## cubic strontium platinum boride SrPt12B6 (space group I-43m)
ML-DFT-r2SCAN results
reflectance at a wavelength of 450 nm: 47.7 %

## Cr3Ta (space group Cmcm)
ML-DFT-r2SCAN results
ε2 at 2 eV excluding the intraband (Drude) term: 33.1

## GaGeTe (0001) (R-3m) contacted by TmIn3 (100) (Pm-3m)
ML-r2SCAN+rVV10 with HSE06 band edges results
remark: this method failed a lab check; 4f levels left out
Schottky barrier Φp: 0.59 eV

## Ba2CaIn2O6 (space group I4/mmm)
ML-DFT-r2SCAN results
elastic stiffness C33: 167 GPa

## K2NiPdO4 (space group P2/m), at 300 K
ML-r2SCAN+U results
volumetric heat capacity at constant volume: 2.61 MJ/(m³ K)

## trigonal La2SeTe6O18 (space group P3c1)
ML-r2SCAN+rVV10 shifted to the HSE06 gap results
birefringence Δn at 589 nm: 0.099

## cubic hafnium magnesium nitride Hf3Mg3N (space group Fd-3m)
ML-DFT-r2SCAN results
visible light transmittance of a 10 nm film: 28.5 %

## triclinic calcium gold phosphide CaAu2P (space group P-1)
ML-DFT-r2SCAN results
ε2 at 5 eV excluding the intraband (Drude) term: 6.85

## MnSiO3 (space group C2/c), (001) surface
ML-r2SCAN+U results
predicted electronic band gap of the surface: 2.71 eV

## tetragonal iron oxide Fe8O (space group I4/mmm)
ML-DFT-r2SCAN results
energy of the lowest non-ferromagnetic order relative to the ferromagnetic state: 99 meV per magnetic atom

## monoclinic La-Pd-Pt-Au compound La2PdPtAu (space group P21/m)
ML-DFT-r2SCAN results
ε2 at 2 eV excluding the intraband (Drude) term: 12.8

## monoclinic barium bismuth cobalt oxide Ba2BiCoO5 (space group P21/c)
ML-r2SCAN+U results
predicted slope of Eg versus the natural logarithm of volume: 0.88 eV

## orthorhombic WBO4 (space group Amm2)
ML-r2SCAN+U shifted to the HSE06 gap results
ideal solar conversion efficiency of a 0.5 micron thick PV cell without phonon-assisted absorption: 11.8 %

## Cs3Tl2GeF9 (space group P-3m1)
ML-r2SCAN+U results
predicted band gap with SOC: 4.04 eV

## Li2CdGeS4 (space group Pmn21)
ML-DFT-r2SCAN results
longitudinal d_max: 6.5 pC/N

## hexagonal cobalt germanide Co5Ge3 (space group P63/mcm)
ML-DFT-r2SCAN results
spin polarization at the Fermi level: -31 %

## orthorhombic thallium niobium oxide Tl3NbO4 (space group Imm2)
ML-DFT-r2SCAN results
absolute value of the hydrostatic piezoelectric charge coefficient: 7.67 pC/N

## rhombohedral LaMg2Cu8AgAu5 (space group R-3m)
ML-DFT-r2SCAN results
solar absorptance of an opaque sample: 27.5 %

## orthorhombic Zn3O2Cl5 (space group Immm)
ML-r2SCAN+U results
heat capacity per unit mass at constant volume and 298 K: 0.563 J/(g K)

## Sr3Ti2O7 (001) (I4/mmm) on InGaO3 (0001) (P63/mmc)
ML-r2SCAN+rVV10 results
interface dipole Δ: -1.02 eV

## tetragonal Mn4Co8AuAlSn2 (space group P4/mmm)
ML-DFT-r2SCAN results
magnetic moment per atom: 1.308 Bohr magnetons per atom

## rhombohedral In3SbS3 (space group R3m)
ML-r2SCAN+rVV10 and r2SCAN results
absolute value of the hydrostatic piezoelectric charge coefficient: 5.51 pC/N

## triclinic MgZnSiMoO7 (space group P-1)
ML-DFT-r2SCAN results
energy offset between the first and second valence bands: 0.016 eV

## monoclinic PtSeS (space group C2/m)
ML-r2SCAN+rVV10 results
first-order pressure coefficient of the electronic gap: -186 meV/GPa

## orthorhombic Ca-Ag-Mg compound Ca4AgMg3 (space group Imma)
ML-DFT-r2SCAN results
ε2 at 1.25 eV excluding the intraband (Drude) term: 6.6

## Mg2V2O7 (space group P-1), Mo on V's site, in the growth that favours it most
ML-r2SCAN with HSE06 band edges results
remark: further charges may be stable
formation energy at the VBM for charge state +1: -2.94 eV

## CaOs2B2 (space group Fddd)
ML-DFT-r2SCAN results
elastic stiffness C66: 73.4 GPa

## orthorhombic zirconium cobalt sulfide Zr7Co2S2 (space group Imm2)
ML-DFT-r2SCAN results
volume: 18.9 A^3/atom

## LaP (100) (Fm-3m) contacted by ScB12 (110) (Fm-3m)
ML-r2SCAN+rVV10 with HSE06 band edges results
remark: this method failed a lab check
Schottky barrier Φp: 0.48 eV

## tetragonal cadmium cobalt manganese oxide CdCoMn2O4 (space group I-42m)
ML-r2SCAN+U results
energy of the lowest non-ferromagnetic order relative to the ferromagnetic state: -104 meV per magnetic atom

## trigonal indium vanadium selenide InVSe4 (space group P321), evaluated at temperature T = 300 K
ML-DFT-r2SCAN results
lattice thermal conductivity at a grain size of 100 nm: 0.88 W/mK

## tetragonal Co-Ag compound CoAg (space group P4/nmm)
ML-DFT-r2SCAN results
ε2 at 1 eV excluding the intraband (Drude) term: 39.2